| formula | symmetry | functional | interband ε_2 at 0.5 eV |
|---|---|---|---|
| Ca2Au4In3 | Cmce | ML-r2SCAN | 119 |